# Values estimated by a neural network for known or invented materials (not simulated directly)

crystal & space group & functional & remark & result \\
\hline
a-Si$_{28.8}$Sc$_{7.2}$O$_{55}$N$_{9}$ & - & an ML model of a learned potential & - & dens. 2.58 g/cc \\
trigonal ZrTe$_{2}$(0001) on orthorhombic Sr$_{2}$Ta$_{2}$O$_{7}$(010) & - & ML-r2SCAN+rVV10 with HSE06 band edges & this method failed a lab check & n-SBH 2.09 eV \\
CrSi$_{4}$O$_{10}$ & P$\bar{1}$ & ML-r2SCAN+U & - & formation energy per atom -2.84 eV/atom \\
ZnCoIrO$_{6}$ & P312 & ML-r2SCAN & - & shear modulus μ 61 GPa \\